Estimates for ideal, clean interfaces

- Fm-3m Ca(111) on Pm-3m NbO(110): ML-estimated r2SCAN+rVV10 work of separation 1.75 J/m²
- BaAg2 (112) [Imma]/LaGa2 (10-12) [P6/mmm] interface: ML-estimated r2SCAN+rVV10 work of separation 1.48 J/m²
- HfN (100) [Fm-3m]/W (111) [Im-3m] interface: ML-estimated r2SCAN+rVV10 work of separation 3.28 J/m²
- Pb (111) [Fm-3m]/VTc (111) [Pm-3m] interface: ML-estimated r2SCAN+rVV10 work of separation 2.65 J/m²
- Ta (110) [Im-3m]/LaScO3 (100) [Pnma] interface: ML-estimated r2SCAN+rVV10 (remark: this method failed a lab check: work of separation) work of separation 2.12 J/m²
- LiPd (0001) [P-6m2]/BaSnO3 (100) [Pm-3m] interface: ML-estimated r2SCAN+rVV10 (remark: this method failed a lab check: work of separation) work of separation 2.76 J/m²
- TaC (100) [Fm-3m]/LaZn (100) [Pm-3m] interface: ML-estimated r2SCAN+rVV10 work of separation 2.12 J/m²
- Mg2Sn (111) [Fm-3m]/CsPbCl3 (100) [Pm-3m] interface: ML-estimated r2SCAN+rVV10 work of separation 0.65 J/m²
- PtSn (10-10) [P63/mmc]/ZrH2 (101) [I4/mmm] interface: ML-estimated r2SCAN+rVV10 work of separation 1.44 J/m²
- Ru5Si3 (100) [Pbam]/Au (110) [Fm-3m] interface: ML-estimated r2SCAN+rVV10 work of separation 2.97 J/m²
- Y2C (0001) [R-3m]/Ni2Ge (001) [Pnma] interface: ML-estimated r2SCAN+rVV10 work of separation 3.48 J/m²
- Cmcm HfSi2(010) on Pm-3m Ti3InN(100): ML-estimated r2SCAN+rVV10 work of separation 3.76 J/m²